Estimates, from a fitted model

# ML-estimated band gap [electron volts]; ML-estimated thermal conductivity [W m⁻¹ K⁻¹]
Zn₀.₉₈Ga₀.₀₁Sb₀.₀₂Te₀.₉₉ | 2.12 7.6
In₀.₀₉Al₀.₉₁N | 5.05 20.4
Ba2CaCd0.92Zn0.08Al2F14 | 8.01 1.21
AgCdScTe₃ | 0.90 0.70
MgSb₂Si | 1.36 10.3
Ga₀.₁In₀.₉Sb₀.₃₅P₀.₆₅ | 0.80 4.91
Ce₂Te₀.₉V₀.₁O₂ | 1.96 2.36
In₀.₅₁₆Ga₁.₂₀₄As₀.₂₆S₃ | 2.72 1.16
As₀.₀₈P₁.₉₂Se₅ | 2.10 1.60
MgGeAg2Se4 (I-4) | 1.84 0.54
I₃KO₁₃Sn₂ | 3.88 1.47
Rb3V2Ag3S8 | 1.55 0.70
AlBa₂LuS₅ | 3.50 1.01
Li₀.₉₁InAg₀.₀₉Se₂ (I-42d, tetragonal) | 2.25 2.66
NaV₀.₃P₀.₇PbO₄ | 3.25 1.10
Ca₁.₄Sr₀.₆SnO₄ | 4.89 3.01